compound & space group & theory & vibrational free energy (200 K) [meV/atom] \\
\hline
Y7BiO8F8 & P21 & ML-DFT-r2SCAN & 41 \\
ScSiAs & C2 & ML-DFT-r2SCAN & 23 \\
Gd$_{6}$MgHg$_{3}$TePd & #216 & ML-DFT-r2SCAN & -27 \\
Mg$_{4}$GeTe$_{4}$S & #82 & ML-r²SCAN+rVV10 & 1 \\
Zn$_{2}$Sc$_{3}$La$_{3}$GeO$_{12}$ & #2 & ML-DFT-r2SCAN & 43 \\
Nb2Ti2N3 & C2/m & ML-DFT-r2SCAN & 59 \\
SrGeRuO6 & P-31c & ML-DFT-r2SCAN & 56 \\
Na3Nb3O6(BO3)2 & P31m & ML-DFT-r2SCAN & 67 \\
Mg-Ag-Zn compound Mg$_{2}$AgZn$_{3}$ & #69 & ML-DFT-r2SCAN & 0 \\
C3H3N3S3 & P-1 & ML-DFT-r2SCAN & 148 \\
barium gold gallium sulfide BaAu$_{3}$GaS$_{4}$ & #19 & ML-r²SCAN+rVV10 & -2 \\
scandium titanium gallium oxide Sc$_{3}$Ti$_{4}$GaO$_{14}$ & #119 & ML-DFT-r2SCAN & 61 \\
Rb$_{4}$SiS$_{4}$ & #114 & ML-DFT-r2SCAN & -1 \\
bismuth beryllium gallium oxide Bi$_{2}$BeGaO$_{6}$ & #146 & ML-r²SCAN+U & 49 \\
copper hafnium hydride CuHfH$_{6}$ & #2 & ML-DFT-r2SCAN & 161 \\
MgCu$_{2}$TeSe$_{2}$ & #36 & ML-r²SCAN+rVV10 & -2 \\
zirconium boride Zr$_{3}$B & #223 & ML-DFT-r2SCAN & 17 \\
CaFe4Al8 & I4/mmm & ML-DFT-r2SCAN & 34 \\
BaHI & #129 & ML-r²SCAN+rVV10 & 26 \\
titanium cobalt palladium sulfide Ti$_{2}$Co$_{6}$PdS$_{12}$ & #1 & ML-DFT-r2SCAN & 31 \\
CuSc$_{3}$SiSe$_{7}$ & #173 & ML-r²SCAN+rVV10 & 8 \\
GaH$_{2}$Li$_{4}$PO$_{4}$ & #64 & ML-r²SCAN+rVV10 & 94 \\
LiZr$_{2}$P$_{3}$O$_{12}$ & #167 & ML-DFT-r2SCAN & 79 \\
Ag$_{6}$Tl$_{4}$TeAs$_{2}$O$_{15}$ & #8 & ML-r²SCAN+rVV10 & 27 \\